Estimates, from a fitted model

# ML-estimated enthalpy of formation ΔH_f [eV/atom]; ML-estimated Debye temperature θ_D [K]
CeSn₂S₆: -1.03 250
Tl₂NaLaCl₆: -1.93 150
InAlO3: -2.68 610
GaBrO: -1.71 230
Ba3Ta6Cr4O24: -3.00 420
Cs₂SiH₆: -0.24 180
SiO₁.₇₅Se₀.₂₅: -2.82 450
orthorhombic ordered Rb₀.₅Na₀.₅Br (#63): -1.94 160
AgSnON: -0.46 280
KMn₄S₂O₁₄: -1.81 410
WO₅: -1.33 210
aluminum monosulfide (AlS): -1.22 320
SeMo₂: -0.27 280
P21/c NaAuBr4: -0.74 110
Ce₂Sc₃As₅: -1.54 310
Gd₇O₁₂: -3.70 370
Ir0.66Cr0.34O2: -1.23 490
cubic As₃Cu (#204): -0.02 290
Nb₅P₄: -0.92 460
CI2: 0.46 120
rhombohedral Tm₀.₉Ho₀.₁ClO (#166): -3.46 270
Cr6O: -0.36 510
scandium iodide (ScI₃): -1.40 130
Cs2RbNdBr6: -2.17 120